ML estimates (not calculations).

47.7In2O3·46.2SrO·6.2Al2O3 glass by ML-r2SCAN+rVV10 (remark: a learned potential made the glass) → formation energy per atom -2.24 eV atom⁻¹
Mg5CuAl4 (space group P4/mmm) by ML-DFT (r2SCAN) → G 27.3 GPa
Mg32TeSe25S6 (space group P3m1) by ML-DFT (r2SCAN) → me* 0.257 m_0
sodium chloride (110) covered by tungsten (110) by ML-r2SCAN+rVV10 (remark: this method failed a lab check) → interface separation energy 0.63 J/m^2
amorphous Al54As35Sc11 oxide by ML-DFT (r2SCAN) (remark: a learned potential made the glass) → formation energy per atom -2.77 eV atom⁻¹
Fm-3m Au(111) on P42/mmc PtS(101) by ML-r2SCAN+rVV10 with HSE06 band edges (remark: this method failed a lab check) → φBn 0.78 eV
a-Be0.8Hf0.2O1.2/SiGe interface by ML-r2SCAN with hybrid band edges (remark: a learned potential made the glass; this method failed a lab check) → conduction band offset ΔEc (positive if lower in SiGe) 2.86 eV
72Nb2O5·28B2O3 glass by ML-r2SCAN+rVV10 (remark: a learned potential made the glass) → gravimetric density 3.72 g cm⁻³
gallium phosphide (space group F-43m), silicon at the gallium position, in the growth that favours it most by ML-r2SCAN with HSE06 band edges (remark: further charges may be stable) → formation energy with the Fermi level at midgap 0.27 eV
La2SO2 (space group Immm), antisite oxygen on the sulfur sublattice, in the growth that favours it most by ML-r2SCAN+rVV10 with HSE06 band edges (remark: further charges may be stable) → formation energy with the Fermi level at midgap 1.11 eV
Be2SiO4 (space group R-3) by ML-DFT (r2SCAN) → electronic dielectric constant 2.79
ZnTiTa2O8 (space group P2), (101) surface by an ML model of the study of adsorption in HSE06 (starting from r2SCAN's structures) → NH3 adsorption energy (HSE06) -1.34 eV